Rough figures, taken from calculations and perturbed at random

Compound & Symmetry & Case & Functional & Remark & Result \\
\hline
monoclinic HfO2 & - & Y_Hf-N_O associate & approximate DFT-HSE06 & the host may rearrange around N_O–Y_Hf(+2) & transition level above valence band (+3/+2) 1.72 eV \\
bixbyite In2O3 & - & Hf_In-C_O associate & approximate DFT-HSE06 & C_O–Hf_In(+2) has rearranged away from the named sites & binding energy (positive if they attract) (C_O(+2) + Hf_In(+1) + e⁻ → C_O–Hf_In(+2)) -0.11 eV \\
hexagonal La2O3 & P-3m1, trigonal & O_i-Zr_La associate & approximate DFT-HSE06 & - & transition level above valence band (+1/-1) 1.58 eV \\
wurtzite ZnO & - & Si_Zn-S_O associate & approximate DFT-HSE06 & - & binding energy (positive if they attract) (Fermi level at mid-gap) -0.43 eV \\
tetragonal SrTiO3 & I4/mcm, tetragonal & Mg_Ti-Al_Ti associate & approximate DFT-HSE06 & sensitive to the host's soft mode; the perfect host can distort, which the reference lacks; the host may rearrange around Mg_Ti(0) & binding energy (positive if they attract) (Al_Ti(-1) + Mg_Ti(0) → Al_Ti–Mg_Ti(-1)) -0.04 eV \\
4H-SiC & - & Ti_Si-N_C associate & approximate DFT-HSE06 & - & binding energy (positive if they attract) (N_C(+1) + Ti_Si(-1) → N_C–Ti_Si(0)) 1.27 eV \\
alpha-quartz SiO2 & P3221 & C on Si's site next to S on O's site & approximate DFT-HSE06 & C_Si–S_O can rearrange into a lower defect & binding energy (positive if they attract) (C_Si(0) + S_O(+1) → C_Si–S_O(+1)) 1.55 eV \\
Si-I & - & V_Si-Ge_Si associate & approximate DFT-HSE06 & the host may rearrange around Ge_Si–v_Si(-2) & transition level above valence band (-1/-2) 0.83 eV \\
cubic Y2O3 & - & H_i-Zr_Y associate & approximate DFT-HSE06 & - & binding energy (positive if they attract) (Zr_Y(+1) + H_i(+1) → Zr_Y–H_i(+2)) 0.24 eV \\
HfZrO4 & Pc & Sc on Hf's site next to a vacancy of O, an ordered alloy & approximate DFT-HSE06 & - & transition level above valence band (+2/+1) 0.19 eV \\
monoclinic ZrO2 & P21/c & Ti on Zr's site next to interstitial F & approximate DFT-HSE06 & Ti_Zr–F_i(+1) can rearrange into a lower defect; Ti_Zr–F_i(+1) is lower with its parts further apart; the host may rearrange around Ti_Zr–F_i(+1); a lower state of Ti_Zr–F_i(+1) may be missing; Ti_Zr–F_i can rearrange into a lower defect; F_i(+1) can rearrange into a lower defect; F_i can rearrange into a lower defect & binding energy (positive if they attract) (Ti_Zr(0) + F_i(+1) → Ti_Zr–F_i(+1)) 0.16 eV \\
α-Al2O3 & R-3c, rhombohedral & H_i-Si_Al associate & approximate DFT-HSE06 & - & transition level above valence band (0/-1) 6.65 eV \\
zincblende AlAs & F-43m, cubic & V_As-O_As associate & approximate DFT-HSE06 & the host may rearrange around O_As–v_As(+1); the host may rearrange around O_As–v_As(0); O_As–v_As can rearrange into a lower defect & transition level above valence band (+1/0) 0.73 eV \\
ordered zincblende In0.5Ga0.5As & P-4m2, tetragonal & Pd_i migration, net charge 0 & approximate DFT-r2SCAN & - & migration barrier (within the (0 0 1) plane) 0.31 eV \\
hexagonal BN & - & O_N-C_B associate & approximate DFT-HSE06 & - & binding energy (positive if they attract) (C_B(0) + O_N(0) → C_B–O_N(0)) 2.05 eV \\
w-AlN & - & Si_Al-Mg_Al associate & approximate DFT-HSE06 & - & binding energy (positive if they attract) (Mg_Al(-1) + Si_Al(+1) → Mg_Al–Si_Al(0)) 0.59 eV \\